# ML estimates for materials that may not exist (not simulated directly)

With ML-r²SCAN, we obtain for tetragonal Sr4GeSe2 (I-42d, tetragonal) a predicted E_gap of 1.13 eV.

With ML-r²SCAN+rVV10, we obtain for orthorhombic Sc3PN (Cmcm, orthorhombic) a predicted E_gap of 0.00 eV.